Properties predicted by machine learning for known or invented materials (not simulated directly):

ML-r2SCAN+rVV10 with HSE06 band edges gives single-layer ZrNCl in contact with ZrSiS (remark: this method failed a lab check) a Φ_Bn of 0.34 eV.
ML-r2SCAN+rVV10 with HSE06 band edges gives single-layer MoS₂ in contact with Ti₂CCl₂ (remark: this method failed a lab check) a Φ_Bn of 0.56 eV.
ML-r2SCAN+rVV10 with HSE06 band edges predicts that single-layer MoS₂ in contact with Pd(100) (remark: this method failed a lab check) has a Φ_Bn of 0.94 eV.
ML-r2SCAN+rVV10 with HSE06 band edges gives single-layer PdS₂ in contact with Ag(111) (remark: this method failed a lab check) a Φ_Bn of 0.44 eV.
ML-r2SCAN+rVV10 with HSE06 band edges gives monolayer PdSe2 on TaN(110) (remark: this method failed a lab check) a Φ_Bn of 1.19 eV.
ML-r2SCAN+rVV10 with HSE06 band edges predicts that single-layer h-BN in contact with Bi(011̄2) (remark: this method failed a lab check) has a Φ_Bn of 2.90 eV.
ML-r2SCAN+rVV10 with HSE06 band edges predicts that single-layer HfSe₂ in contact with TiN(100) (remark: this method failed a lab check) has a Φ_Bn of 0.14 eV.
ML-r2SCAN+rVV10 with HSE06 band edges gives single-layer GeS in contact with Ti(0001) (remark: this method failed a lab check) a Φ_Bn of 1.35 eV.
ML-r2SCAN+rVV10 with HSE06 band edges gives single-layer GeSe in contact with Ca₂N (remark: this method failed a lab check) a Φ_Bn of 0.83 eV.
ML-r2SCAN+rVV10 with HSE06 band edges predicts that monolayer MoS2 on NiSi2(110) (remark: this method failed a lab check) has a Φ_Bn of 0.73 eV.
ML-r2SCAN+rVV10 with HSE06 band edges predicts that single-layer phosphorene in contact with Os(101̄0) (remark: this method failed a lab check) has a Φ_Bn of 0.59 eV.
ML-r2SCAN+rVV10 with HSE06 band edges gives single-layer ZrS₃ in contact with Ag(100) (remark: this method failed a lab check) a Φ_Bn of 0.09 eV.